Surrogate-model predictions

At the ML-estimated r²SCAN+rVV10 level, ScAlN2(010) (Pmc21) [wurtzite (10-10)] grown on PbF2(110) (Fm-3m) shows a work of separation of 1.7 J/m2.

According to ML-estimated r²SCAN+rVV10, Pm-3m VTc(100) on P21/c ZrO2(11-1) (remark: this method failed a lab check: work of separation) has a work of separation of 2.8 J/m2.